{"compound": "Pd3Te2", "space_group": "No. 155", "system": "(10-11)-oriented surface", "method": "an ML model of the study of adsorption in HSE06 (starting from r²SCAN's structures)", "adsorption energy of S by HSE06 [eV]": 0.34}
{"compound": "TmZr2Mg9", "space_group": "P4/mmm", "system": "(113) surface", "method": "ML-RPBE", "adsorption energy of OH by RPBE [eV]": -1.93}
{"compound": "CaGe2", "space_group": "No. 164", "system": "(11-20)-oriented surface", "method": "an ML model of the study of adsorption in HSE06 (starting from r²SCAN's structures)", "adsorption energy of S by HSE06 [eV]": -1.42}
{"compound": "Ca2InC", "space_group": "P63/mmc", "system": "(0001) surface", "method": "ML-BEEF-vdW, on RPBE's structures", "adsorption energy of CO by BEEF-vdW [eV]": -0.97}
{"compound": "NaBe4N3", "space_group": "No. 12", "system": "(20-1)-oriented surface", "method": "an ML model of the study of adsorption in HSE06 (starting from r²SCAN+rVV10's structures)", "adsorption energy of S by HSE06 [eV]": -0.16}
{"compound": "BaOs2Ge2", "space_group": "Fddd", "system": "(111) surface", "method": "ML-RPBE", "adsorption energy of N by RPBE [eV]": -0.66}
{"compound": "Cu3ZnB2", "space_group": "No. 12", "system": "(001)-oriented surface", "method": "ML-r2SCAN", "adsorption energy of O by r2SCAN [eV]": 0.33}
{"compound": "Ti2SiAs", "space_group": "Cmcm", "system": "(170) surface", "method": "an ML model of the study of adsorption in HSE06 (starting from r²SCAN+rVV10's structures)", "adsorption energy of O by HSE06 [eV]": -1.27}
{"compound": "ZrGe8Si3Se24", "space_group": "No. 1", "system": "(100)-oriented surface", "method": "an ML model of the study of adsorption in HSE06+D4 (starting from r²SCAN+rVV10's structures)", "adsorption energy of CO by HSE06+D4 [eV]": -0.48}
{"compound": "Tb2Mg", "space_group": "I4/mmm", "system": "(110) surface", "method": "ML-RPBE", "adsorption energy of H by RPBE [eV]": -0.80}
{"compound": "Rh6In5Ga", "space_group": "Cmmm", "system": "(010) surface", "method": "an ML model of the study of adsorption in HSE06+D4 (starting from r²SCAN's structures)", "adsorption energy of CO by HSE06+D4 [eV]": -1.95}
{"compound": "HgCdTe2", "space_group": "No. 31", "system": "(110)-oriented surface", "method": "ML-RPBE", "adsorption energy of C by RPBE [eV]": 4.80}